Estimated by a model fitted to DFT

| compound | theory | remark | work of separation [J/m²] |
|---|---|---|---|
| Cs2TeBr6(111) on a CaI2(0001) substrate | ML-r2SCAN+rVV10 | - | 0.17 |
| P-62m TaN(11-20) on R-3m Ti8C5(01-12) | ML-r2SCAN+rVV10 | - | 2.95 |
| Pm-3m K3OI(100) on P4/nmm TmOI(001) | ML-r2SCAN+rVV10 | - | 0.5 |
| Pnma Ru2Si(001) on Pnma Sr2Si(100) | ML-r2SCAN+rVV10 | this method failed a lab check: work of separation | 1.95 |
| Sc2C(0001) on a LaPt2(111) substrate | ML-r2SCAN+rVV10 | - | 2.73 |
| CoSi(100) on a Ni(111) substrate | ML-r2SCAN+rVV10 | - | 3.85 |
| P-3m1 ZrS2(0001) on Fd-3m C(100) | ML-r2SCAN+rVV10 | - | 1.77 |
| InTe(111) on a MgAu(111) substrate | ML-r2SCAN+rVV10 | - | 1.35 |
| AgLaOS(001) on a MgAl2O4(100) substrate | ML-r2SCAN+rVV10 | - | 1.3 |
| Nb(110) on a Cu2ZnSiS4(010) substrate | ML-r2SCAN+rVV10 | this method failed a lab check: work of separation | 1.95 |
| Im-3m Cr(100) on F-43m AlAs(110) | ML-r2SCAN+rVV10 | this method failed a lab check: work of separation | 2.03 |
| NbSe2(0001) on a Lu2Si2O7(010) substrate | ML-r2SCAN+rVV10 | this method failed a lab check: work of separation | 0.56 |
| Fm-3m Ag(111) on Fddd TiGe2(111) | ML-r2SCAN+rVV10 | - | 1.5 |
| P6/mmm FeSn(10-10) on Fm-3m K2Pt(111) | ML-r2SCAN+rVV10 | this method failed a lab check: work of separation | 1.21 |
| Co(0001) on top of Na2O(111) (antifluorite type) | ML-r2SCAN+rVV10 | this method failed a lab check: a work of adhesion's change between two substrates | 0.63 |
| Mo(100) on a Ti2GaC(0001) substrate | ML-r2SCAN+rVV10 | - | 4.39 |